Surrogate-model predictions

| formula | theory | remark | work of separation [J/m²] |
|---|---|---|---|
| R-3m Pt2Te3(0001) on Pnnm Bi2O2S(021) | ML-estimated r2SCAN+rVV10 | this method failed a lab check: work of separation | 0.32 |
| Fd-3m LuIr2(100) on Fd-3m LaRu2(100) | ML-estimated r2SCAN+rVV10 | - | 4.52 |
| Ru(0001) on V2C(111) (ζ-Fe2N structure) | ML-estimated r2SCAN+rVV10 | this method has passed no lab check, and failed one on pairs that react | 4.45 |
| YScO$_{3}$(100)/BiFeO$_{3}$(11$\bar{2}$0) stack | ML-estimated r2SCAN+rVV10 | - | 2.83 |
| SmRh(111)/KCl(110) stack | ML-estimated r2SCAN+rVV10 | this method failed a lab check: work of separation | 0.67 |
| YGa$_{2}$(0001)/TiGe$_{2}$(010) stack | ML-estimated r2SCAN+rVV10 | - | 2.46 |
| Pnnm Zr2Se(010) on R-3 SbI3(0001) | ML-estimated r2SCAN+rVV10 | this method failed a lab check: work of separation | 1.64 |
| AlP(110)/CaMoO$_{4}$(101) stack | ML-estimated r2SCAN+rVV10 | - | 0.57 |
| Ta(111)/CoGa(111) stack | ML-estimated r2SCAN+rVV10 | - | 5.08 |
| MoB$_{2}$(10$\bar{1}$4)/LaSe(100) stack | ML-estimated r2SCAN+rVV10 | - | 2 |
| Pnnm RuAs2(010) on P63/mmc K3Sb(10-10) | ML-estimated r2SCAN+rVV10 | - | 0.66 |
| PdS(101)/CaF$_{2}$(110) stack | ML-estimated r2SCAN+rVV10 | - | 0.5 |